triclinic LaVN<sub>3</sub> (space group P1, triclinic) by ML-r2SCAN => stiffness coefficient c<sub>33</sub> 211 GPa
monoclinic La<sub>2</sub>AsP<sub>2</sub>IO<sub>13</sub> (space group Cc, monoclinic) by ML-r2SCAN shifted to the HSE06 gap => n(589 nm) 1.82
orthorhombic CaSiBi<sub>4</sub>B<sub>2</sub>O<sub>12</sub> (space group Pmn2<sub>1</sub>, orthorhombic) by ML-r2SCAN => stiffness coefficient c<sub>44</sub> 43.9 GPa
trigonal NaMgEuF<sub>6</sub> (space group P-31c, trigonal) by ML-r2SCAN => c-axis hole effective mass 17.7 m₀
Pr3CrO3 (space group C2/m) by ML-r2SCAN => stiffness coefficient c<sub>66</sub> 54.3 GPa
rhombohedral Zn<sub>3</sub>BeSe<sub>4</sub> (space group R3m, rhombohedral) by ML-r2SCAN => v<sub>t</sub> 2.57 km s⁻¹
BaLaAgS3 (space group Cmcm), at 300 K by ML-r2SCAN => constant-volume heat capacity 1.50 MJ/(m³ K)
triclinic C<sub>16</sub>H<sub>15</sub>BrCl<sub>3</sub>NO<sub>2</sub> (space group P-1, triclinic) by ML-r2SCAN+rVV10 shifted to the HSE06 gap => Abbe value 20.2
monoclinic C<sub>5</sub>H<sub>6</sub>N<sub>2</sub>O<sub>4</sub> (space group C2/c, monoclinic) by ML-r2SCAN+rVV10 => cohesive energy per atom with spin-orbit coupling (SOC) 4.80 eV per atom
tetragonal Sr<sub>6</sub>MnLuIn<sub>2</sub> (space group I4mm, tetragonal) by ML-r2SCAN => ε<sub>2</sub>^inter(1.5 eV) 16.5
SPd2Sb2 (space group I4/mmm) by ML-r2SCAN+rVV10 => plasmonic quality factor −ε<sub>1</sub>/ε<sub>2</sub> at 633 nm 0.18
orthorhombic BaB<sub>5</sub>O<sub>7</sub>F<sub>3</sub> (space group Cmc2<sub>1</sub>, orthorhombic), T = 300 K by ML-r2SCAN => median τ<sub>ph</sub> (heat carriers) 1.26 ps
LuCl3 (space group C2/m) by ML-HSE06 => high-frequency polarizability α<sub>∞</sub> 10.2 Å³ per formula unit
cubic ScTePIn (space group F-43m, cubic) by ML-r2SCAN => cohesive energy per atom with spin-orbit coupling (SOC) 3.75 eV per atom
tetragonal Ba<sub>2</sub>Pt<sub>4</sub>Ga<sub>3</sub>Sn (space group P-4m2, tetragonal) by ML-r2SCAN => D<sub>calc</sub> 10.6 g/cc